formula, space group, system, functional, remark, transition level above valence band (0/-1) [eV]
Ca3Al3NbSi2O14, P321, Ag on Ca's site, ML-HSE, further charges may be stable, 1.92